Surrogate-model predictions for known or invented materials (not simulated directly).

Calculations on KGe2AsS3 (P-1, #2) with ML-r2SCAN yield a mh* of 1.45 m_e.
With ML-r²SCAN+rVV10, we obtain for TlGa3(BO3)4 (R-3c, #167) a mh* of 3.3 m_e.
Calculations on Ra2LuBiO6 (Fm-3m) with ML-r2SCAN yield a mh* of 2.19 m_e.
With ML-r²SCAN+U, we obtain for NiSn2O5 (Pmn21, #31) a mh* of 6.0 m_e.
Calculations on Bi2(MoO4)(PbO3)2 (C2/c) with ML-r2SCAN yield a mh* of 2.21 m_e.
With ML-r²SCAN+rVV10, we obtain for CsLaBe2Br8 (R-3, #148) a mh* of 6.4 m_e.
Calculations on MnIn(CO3)2 (R-3, #148) with ML-r2SCAN yield a mh* of 6.2 m_e.
Calculations on Li2Mg6Pb3(P4O13)2(P2O7)2 (P-1, #2) with ML-r2SCAN yield a mh* of 9.8 m_e.
Calculations on Mg3Ta2O8 (C2/c, #15) with ML-r2SCAN yield a mh* of 5.6 m_e.
Calculations on Cs2Cu3AuF11 (P1, #1) with ML-r²SCAN+U yield a mh* of 11.6 m_e.
With ML-r²SCAN, averaged at 300 K, over all directions, we obtain for Sr2AlRuO6 (Fm-3m, #225) a mean hole effective mass mh* of 1.92 m_e.
Calculations on BaF4 (R-3m, #166) with ML-r2SCAN yield a mh* of 3.8 m_e.
With ML-r²SCAN+rVV10, we obtain for Ba9Y2S26 (C2) a mh* of 2.39 m_e.
Calculations on C18H22Br4Hg2S2 (P-1, #2) with ML-r²SCAN+rVV10 yield a mh* of 4.3 m_e.
With ML-r²SCAN+rVV10, we obtain for As2P2PdWO10 (P3c1, #158) a mh* of 4.5 m_e.
Calculations on Sr9Bi2Te6 (Cmcm, #63) with ML-r²SCAN+rVV10 yield a mh* of 0.71 m_e.
Calculations on Ba2InTaO6 (Fm-3m, #225) with ML-r²SCAN+rVV10, averaged at 300 K yield a mean hole effective mass mh* of 2.00 m_e.
With ML-r2SCAN, we obtain for HfZr2SnC2O12 (P-1, #2) a mh* of 6.8 m_e.
With ML-r²SCAN+rVV10, we obtain for Rb6Mg2Sc3Tl3RuCl24 (P-1, #2) a mh* of 19.7 m_e.
With ML-r²SCAN+rVV10, we obtain for Tl2PbMgCl4 (C2/m) a mh* of 0.64 m_e.
Calculations on C5H4O3N2 (Cmc21, #36) with ML-r²SCAN+rVV10 yield a mh* of 5.9 m_e.
Calculations on C8H2Cl3NO4Pb (P31, #144) with ML-r²SCAN+rVV10 yield a mh* of 5.0 m_e.
Calculations on HoTeIClO5 (P-1, #2) with ML-r²SCAN+rVV10 yield a mh* of 3.7 m_e.
With ML-r²SCAN+rVV10, we obtain for Ca8SbAsI10 (Cccm, #66) a mh* of 1.18 m_e.